## Ge3SbTe4Y8 (R-3m, No. 166)
ML-r²SCAN+rVV10 results
width of the energy range where the principal components of Re ε differ in sign: 0.000 eV

## Ba5Hg8AsPb6 (P63/mcm)
ML-DFT-r2SCAN results
width of the energy range where the principal components of Re ε differ in sign: 0.000 eV

## AlCo2Ga3Ir2Mn (P-4m2, No. 115)
ML-DFT-r2SCAN results
width of the energy range where the principal components of Re ε differ in sign: 0.000 eV

## Ag4Ba5Mg (P4/mmm, No. 123)
ML-DFT-r2SCAN results
width of the energy range where the principal components of Re ε differ in sign: 0.000 eV

## HfIn2Rh2Ru (P3m1, No. 156)
ML-DFT-r2SCAN results
width of the energy range where the principal components of Re ε differ in sign: 0.000 eV

## Ag3La2MgPt4 (P-4m2, No. 115)
ML-DFT-r2SCAN results
width of the energy range where the principal components of Re ε differ in sign: 0.000 eV

## Cu4GaIn3 (I4/mmm, No. 139)
ML-DFT-r2SCAN results
width of the energy range where the principal components of Re ε differ in sign: 0.000 eV

## La2PtSn3 (Cm)
ML-DFT-r2SCAN results
width of the energy range where the principal components of Re ε differ in sign: 0.000 eV

## GaLuZn (P6_3/mmc, No. 194)
ML-DFT-r2SCAN results
width of the energy range where the principal components of Re ε differ in sign: 0.000 eV

## AuCRe3 (Cmcm, No. 63)
ML-DFT-r2SCAN results
width of the energy range where the principal components of Re ε differ in sign: 0.000 eV

## Y4MgZn (C2/c)
ML-DFT-r2SCAN results
width of the energy range where the principal components of Re ε differ in sign: 0.000 eV

## CdNiZnSi2 (I-4m2)
ML-DFT-r2SCAN results
width of the energy range where the principal components of Re ε differ in sign: 0.000 eV

## AlC2GeSc4 (P-6m2, No. 187)
ML-DFT-r2SCAN results
width of the energy range where the principal components of Re ε differ in sign: 0.475 eV

## Zn5Si6O (C2/m)
ML-DFT-r2SCAN results
width of the energy range where the principal components of Re ε differ in sign: 0.006 eV

## Ba2CuGe2Sn (Pmma)
ML-DFT-r2SCAN results
width of the energy range where the principal components of Re ε differ in sign: 0.005 eV

## AgNi4Sn3Y2 (P-4m2, No. 115)
ML-DFT-r2SCAN results
width of the energy range where the principal components of Re ε differ in sign: 0.000 eV